Estimates, from a fitted model

# ML-estimated lattice part of the thermal conductivity [W/(m K)]; ML-estimated mean atomic volume [Å³]; ML-estimated formation enthalpy [eV/atom]
monoclinic lithium metathiogermanate (Cc, no. 9) | 4.20, 20.1, -1.04
FeO3Sb | 5.8, 12.80, -1.55
Ga2S9Sc2Se3Si3 | 2.48, 22.8, -1.15
Ga2Mg5Sb6 | 1.96, 27.7, -0.31
Na10Si6Sn3 | 0.72, 26.3, -0.11
MgNi2Te2Ti | 3.17, 18.67, -0.61
CuSnSr | 2.52, 26.1, -0.42
Ca5Ga2P6 | 2.47, 22.4, -1.09
As2BeSi | 78, 18.75, -0.29
AgFe9Ti2 | 8.7, 12.99, -0.09
In0.6Ga0.4P | 30.6, 23.2, -0.42
AuPdY | 2.75, 19.66, -0.85
Cu0.01Bi1.94Sb0.06Te2S | 0.76, 31.2, -0.22
NiOsSb6 | 2.62, 23.6, -0.18
As2FeY | 4.27, 18.40, -0.88
BaCuSb | 2.64, 28.8, -0.75
Sr0.94Fe4Co11.3552Mn0.7248 | 8.6, 12.86, -0.03
AgGa3Ti2 | 4.21, 16.19, -0.41
IIn2Se | 0.97, 31.6, -0.48
Ca5Al2Pt6 | 2.49, 20.2, -0.97
Nb0.85Ni0.15Co0.85Sb | 3.37, 17.55, -0.36
AsRuTa | 15.6, 16.17, -0.53
Nb3V0.96Ta0.04Se6 | 3.80, 19.58, -1.03
Cu1.8K0.2HgSnTe4 | 0.79, 29.5, -0.23